Bi$_{4}$Pd$_{2}$In in Cmmm by ML-HSE06 → estimated bandgap energy 0.00 eV